Output of a DFT surrogate for materials that may not exist (not simulated directly).

Ag2GeTe2Se (Cmc2_1, no. 36), magnesium interstitial (Mg_i) | an ML model of the study of a defect (r²SCAN+rVV10, against HSE06's band edges) (remark: further charges may be stable) | defect formation energy for a midgap Fermi level, minimized over the allowed atomic chemical potentials: 1.72 eV
radium scandium titanium oxide (Ra2Sc6Ti16O43) (Cmc2_1, no. 36), lead on the titanium site (Pb_Ti), at the chemical potential limit most favorable to the defect | ML-r²SCAN with HSE06 band edges (remark: further charges may be stable) | midgap formation energy: 1.48 eV
inverse spinel Co2TiO4 (Imma, no. 74), nickel interstitial (Ni_i) | an ML model of the study of a defect (r²SCAN, against HSE06's band edges, with one trapped carrier's self-interaction removed) (remark: further charges may be stable) | defect formation energy for a midgap Fermi level, minimized over the allowed atomic chemical potentials: 1.41 eV
GeSi3 (P-4m2), Ge vacancy, in the growth that favours it most | ML-r²SCAN with HSE06 band edges (remark: further charges may be stable) | midgap formation energy: 3.82 eV
ordered Sr0.5Ca0.5O (I4_1/amd, no. 141), lithium on the calcium site (Li_Ca), at the chemical potential limit most favorable to the defect | ML-r²SCAN with HSE06 band edges (remark: further charges may be stable) | midgap formation energy: -0.02 eV
potassium yttrium neptunium selenide (K2YNpSe4) (P2/m, no. 10), carbon interstitial (C_i) | an ML model of the study of a defect (r²SCAN+rVV10, against HSE06's band edges) (remark: further charges may be stable) | defect formation energy for a midgap Fermi level, minimized over the allowed atomic chemical potentials: 3.72 eV
zirconium tin sulfide (ZrSnS4) (Cmc2_1, no. 36), tin monovacancy (V_Sn), at the chemical potential limit most favorable to the defect | ML-r²SCAN+rVV10 with HSE06 band edges (remark: further charges may be stable) | midgap formation energy: 1.71 eV
wolframite InNbO4, tungsten on the niobium site (W_Nb), at the chemical potential limit most favorable to the defect | ML-r²SCAN with HSE06 band edges (remark: further charges may be stable) | midgap formation energy: -1.51 eV
Cu2ZnGeS4 (Pmn2_1, no. 31), mercury on the copper site (Hg_Cu), at the chemical potential limit most favorable to the defect | ML-r²SCAN with HSE06 band edges (remark: further charges may be stable) | midgap formation energy: 0.96 eV
lithium indium telluride (LiInTe2) (Pna2_1, no. 33), tellurium monovacancy (V_Te), at the chemical potential limit most favorable to the defect | ML-r²SCAN+rVV10 with HSE06 band edges (remark: further charges may be stable) | midgap formation energy: 1.51 eV
CaSiS3 (Pnma, no. 62), silicon self-interstitial (Si_i), at the chemical potential limit most favorable to the defect | ML-r²SCAN with HSE06 band edges (remark: further charges may be stable) | midgap formation energy: 2.73 eV
C5H4OS3 (P2_1/c, no. 14), iridium interstitial (Ir_i) | an ML model of the study of a defect (r²SCAN, against HSE06's band edges) (remark: further charges may be stable) | defect formation energy for a midgap Fermi level, minimized over the allowed atomic chemical potentials: 4.29 eV
Cs3BP2 (P2_1/c, no. 14), phosphorus self-interstitial (P_i), at the chemical potential limit most favorable to the defect | ML-r²SCAN with HSE06 band edges (remark: further charges may be stable) | midgap formation energy: 1.24 eV
MgCdSn2As4 (I-4), Mn on Mg's site, in the growth that favours it most | ML-r²SCAN+rVV10 with HSE06 band edges (remark: further charges may be stable) | midgap formation energy: 0.09 eV
ordered CuIn0.5Al0.5S2 (I-42m, no. 121), nickel on the copper site (Ni_Cu), at the chemical potential limit most favorable to the defect | ML-r²SCAN with HSE06 band edges (remark: further charges may be stable) | midgap formation energy: 0.41 eV
SrCaYRuO6 (Pc, no. 7), dysprosium on the calcium site (Dy_Ca) | an ML model of the study of a defect (r²SCAN, against HSE06's band edges, with one trapped carrier's self-interaction removed) (remark: further charges may be stable) | defect formation energy for a midgap Fermi level, minimized over the allowed atomic chemical potentials: -0.44 eV
calcium indium antimonide (Ca3In2Sb4) (C2/c, no. 15), iron on the antimony site (Fe_Sb), at the chemical potential limit most favorable to the defect | ML-r²SCAN with HSE06 band edges (remark: further charges may be stable) | midgap formation energy: 1.68 eV
nickel silicide (NiSi64) (R-3m, no. 166), cobalt on the nickel site (Co_Ni) | an ML model of the study of a defect (r²SCAN, against HSE06's band edges) (remark: further charges may be stable) | defect formation energy for a midgap Fermi level, minimized over the allowed atomic chemical potentials: 0.51 eV
zinc selenide (ZnSe) (P6_3mc, no. 186), gold on the zinc site (Au_Zn) | an ML model of the study of a defect (r²SCAN, against HSE06's band edges, with one trapped carrier's self-interaction removed) (remark: further charges may be stable) | defect formation energy for a midgap Fermi level, minimized over the allowed atomic chemical potentials: 0.79 eV
molybdenum telluride (MoTe2) (R3m, no. 160), antimony on the tellurium site (Sb_Te), at the chemical potential limit most favorable to the defect | ML-r²SCAN+rVV10 with HSE06 band edges (remark: further charges may be stable) | midgap formation energy: 0.52 eV
PbGeTe2 (P4/mmm, no. 123), hydrogen interstitial (H_i) | an ML model of the study of a defect (r²SCAN+rVV10, against HSE06's band edges) (remark: further charges may be stable) | defect formation energy for a midgap Fermi level, minimized over the allowed atomic chemical potentials: 1.54 eV
ThTeS (P-1, no. 2), cobalt interstitial (Co_i) | an ML model of the study of a defect (r²SCAN+rVV10, against HSE06's band edges) (remark: further charges may be stable) | defect formation energy for a midgap Fermi level, minimized over the allowed atomic chemical potentials: 1.09 eV
Mg2SiO4 (Pnma), Al on Mg's site | an ML model of the study of a defect (r²SCAN, against HSE06's band edges, with one trapped carrier's self-interaction removed) (remark: further charges may be stable) | defect formation energy for a midgap Fermi level, minimized over the allowed atomic chemical potentials: -0.26 eV
HoSeBr (Pmmn, no. 59), hydrogen interstitial (H_i) | an ML model of the study of a defect (r²SCAN+rVV10, against HSE06's band edges) (remark: further charges may be stable) | defect formation energy for a midgap Fermi level, minimized over the allowed atomic chemical potentials: 1.84 eV
gallium nitride (GaN) (P6_3mc, no. 186), rhodium on the gallium site (Rh_Ga) | an ML model of the study of a defect (r²SCAN, against HSE06's band edges, with one trapped carrier's self-interaction removed) (remark: further charges may be stable) | defect formation energy for a midgap Fermi level, minimized over the allowed atomic chemical potentials: 5.66 eV
SiC (F-43m, no. 216), aluminum on the silicon site (Al_Si) | an ML model of the study of a defect (r²SCAN, against HSE06's band edges) (remark: further charges may be stable) | defect formation energy for a midgap Fermi level, minimized over the allowed atomic chemical potentials: 1.11 eV
BaNaSeF (P4/nmm), Mg on Na's site, in the growth that favours it most | ML-r²SCAN with HSE06 band edges (remark: further charges may be stable) | midgap formation energy: -0.53 eV
gallium niobium oxide (GaNbO4) (C222_1, no. 20), phosphorus interstitial (P_i) | an ML model of the study of a defect (r²SCAN, against HSE06's band edges) (remark: further charges may be stable) | defect formation energy for a midgap Fermi level, minimized over the allowed atomic chemical potentials: 1.74 eV
strontium tin sulfide (SrSn3S4) (Pm, no. 6), nitrogen on the sulfur site (N_S), at the chemical potential limit most favorable to the defect | ML-r²SCAN+rVV10 with HSE06 band edges (remark: further charges may be stable) | midgap formation energy: 1.78 eV
GeS2 (Fdd2), As on S's site | an ML model of the study of a defect (r²SCAN+rVV10, against HSE06's band edges) (remark: further charges may be stable) | defect formation energy for a midgap Fermi level, minimized over the allowed atomic chemical potentials: 1.18 eV
SrCa(CO3)2 (Pmc21), interstitial Ni, in the growth that favours it most | ML-r²SCAN with HSE06 band edges (remark: further charges may be stable) | midgap formation energy: 3.28 eV
Ag2GeS3 (Cmc2_1, no. 36), hydrogen interstitial (H_i) | an ML model of the study of a defect (r²SCAN, against HSE06's band edges) (remark: further charges may be stable) | defect formation energy for a midgap Fermi level, minimized over the allowed atomic chemical potentials: 1.03 eV